Crystal	Symmetry	Functional	Result
zirconium cobalt germanide (ZrCo$_{4}$Ge)	F-43m, #216	ML-r²SCAN	Drude plasma frequency 2.6 eV
BaCaZnSbF9	P1	ML-r²SCAN	K$_{0}$ 45 GPa